cubic RuGe [P213, cubic] / ML-r²SCAN0 / electronic permittivity 22.0
trigonal Y6Al2SiS14 [P3, trigonal] / ML-hybrid DFT (HSE06) / electronic permittivity 6.11